Values estimated by a neural network for known or invented materials (not calculations).

ML-r²SCAN predicts that AlGaAs$_2$(110) with an YPd$_3$ overlayer has an interface energy of 0.32 J/m².

ML-r²SCAN+U gives C8H18N2O12Se2V2 [P-1] a hole effective mass of 15.9 m0.

ML-r²SCAN with HSE06 band edges gives SiGe(001) with a ScIr$_2$ overlayer (remark: this method failed a lab check) a Schottky barrier to the conduction band of 0.56 eV.

ML-HSE predicts that BaSr$_4$S$_5$ [I4/mmm] has a clamped-ion dielectric permittivity ε(∞) of 4.22.

ML-r²SCAN gives AlAs(110) with a TiAl$_3$ overlayer an interface energy of 1.23 J/m².

ML-r²SCAN predicts that CaY2Mn3O8 [P4332] has a shear modulus μ of 57 GPa.

ML-HSE06 + SOC gives an AlP$_{0.75}$As$_{0.25}$/Al$_{0.75}$In$_{0.25}$As heterostructure, (001) orientation, at the in-plane lattice constant of AlAs$_{0.9375}$Sb$_{0.0625}$ (remark: this method failed a lab check) a valence band lineup (first layer measured from the second layer) of -0.39 eV.

ML-r²SCAN+rVV10 with HSE06 band edges gives the orthorhombic Sr$_2$Ge(001)/triclinic HfZrO$_4$(001) [baddeleyite (001)] heterointerface a valence band lineup (film measured from the substrate) of 4.45 eV.

ML-r²SCAN gives Ti2VTe4 [Cm] a shear modulus μ of 34.8 GPa.

ML-r²SCAN predicts that a-SiO$_2$/a-HfO$_2$ (oxide layer: 75% Tl + 25% Lu) (remark: a learned potential made the glass; this method failed a lab check; the HfO2 is largely crystalline) has a threshold voltage shift of -0.972 V.

ML-r²SCAN gives amorphous Si79La16Ta5 oxide (remark: a learned potential made the glass) an estimated band gap E$_g$ including band-tail states of 4.40 eV.

ML-r²SCAN predicts that GaN(000$\bar{1}$) with a TiIr overlayer has an interface energy of 0.26 J/m².

ML-r²SCAN+rVV10 with HSE06 band edges gives the rhombohedral Al$_2$O$_3$(0001)/rhombohedral CdCl$_2$(0001) heterointerface a valence band lineup (film measured from the substrate) of 1.86 eV.

ML-r²SCAN gives CoGeO3 [C2/m] a shear modulus μ of 60 GPa.

an ML model of a dielectric-dependent hybrid + SOC gives SrHfO3/LaScO3 on SrZr0.75Ti0.25O3(001) (remark: this method failed a lab check) a valence band lineup (first layer measured from the second layer) of -0.53 eV.

ML-r²SCAN+U gives Co$_2$V(PO$_4$)$_3$ [C2/c] (at a temperature of 300 K) an isotope-pure lattice thermal conductivity (LTC) of 2.39 W m⁻¹ K⁻¹.